Surrogate-model predictions

β-Ga₂O₃ [C2/m, #12], silicon-carbon pair (Si_{Ga}–Cᵢ) | ML-estimated HSE06 (remark: shallow levels aren't counted) | transition level above valence band (+2/+1) 2.88 eV
monoclinic HfO₂, fluorine-manganese pair (Fᵢ–Mnᵢ) | ML-estimated HSE06 (remark: shallow levels aren't counted) | transition level above valence band (+4/+3) 0.71 eV
alpha-Al₂O₃ [R3̄c, #167], lithium-vacancy pair (Li_{Al}–v_{Al}) | surrogate HSE06 (remark: shallow levels aren't counted) | transition level above valence band (+2/+1) 0.47 eV
zinc-blende CdTe, silver-nickel pair (Ag_{Cd}–Niᵢ) | surrogate HSE06 (remark: shallow levels aren't counted) | transition level above valence band (0/-1) 0.87 eV